Estimated by a model fitted to DFT

crystal  method  remark  result
cubic TiN (100)/orthorhombic BaZnF₄ (010)  ML-r²SCAN+rVV10  this method failed a lab check: work of separation  ideal work of separation (W_sep) 0.57 J/m2
Fm-3m Cu(111) on Pnma PdSi(101)  ML-r²SCAN+rVV10  -  ideal work of separation (W_sep) 2.81 J/m2
fcc Cu (110)/orthorhombic ThSe₂ (101)  ML-r²SCAN+rVV10  this method failed a lab check: work of separation  ideal work of separation (W_sep) 1.52 J/m2
trigonal BaMg₂Bi₂ (101̄1)/orthorhombic CuSbS₂ (001)  ML-r²SCAN+rVV10  -  ideal work of separation (W_sep) 0.56 J/m2
Co (0001)/Pd₂Si (101̄1)  ML-r²SCAN+rVV10  this method has passed no lab check, and failed one on pairs that react  separation work 2.98 J/m2
tetragonal Bi₂OS₂ (001)/trigonal MgAl₂C₂ (0001)  ML-r²SCAN+rVV10  -  ideal work of separation (W_sep) 0.75 J/m2
tetragonal YSi₂ (001)/hexagonal Ru (0001)  ML-r²SCAN+rVV10  -  ideal work of separation (W_sep) 4.06 J/m2
bcc Mo (110)/antifluorite Mg₂Si (111)  ML-r²SCAN+rVV10  this method failed a lab check: work of separation  ideal work of separation (W_sep) 2.31 J/m2
R-3m HgIn(10-14) on R-3 CaSnO3(01-12)  ML-r²SCAN+rVV10  this method failed a lab check: work of separation  ideal work of separation (W_sep) 0.88 J/m2
Pnma SrNbO3(100) on Im-3m W(110)  ML-r²SCAN+rVV10  -  ideal work of separation (W_sep) 2.78 J/m2
cubic Cu₃Au (100)/monoclinic NbTe₂ (101̄)  ML-r²SCAN+rVV10  -  ideal work of separation (W_sep) 1.3 J/m2
cubic Nb₃Sn (100)/TaN (112̄0) (P6̄m2)  ML-r²SCAN+rVV10  -  ideal work of separation (W_sep) 4.61 J/m2
zinc-blende AlSb (110)/orthorhombic Zn₂SnO₄ (100) [spinel (110)]  ML-r²SCAN+rVV10  -  ideal work of separation (W_sep) 1.71 J/m2
WC-type ZrTe (101̄0)/cubic NaF (100)  ML-r²SCAN+rVV10  this method failed a lab check: work of separation  ideal work of separation (W_sep) 0.18 J/m2
tetragonal CuAl₂ (110)/hexagonal HfB₂ (0001)  ML-r²SCAN+rVV10  -  ideal work of separation (W_sep) 4.02 J/m2
fcc Al (100)/rhombohedral Ge₄As₂Te₇ (0001)  ML-r²SCAN+rVV10  this method failed a lab check: work of separation  ideal work of separation (W_sep) 0.65 J/m2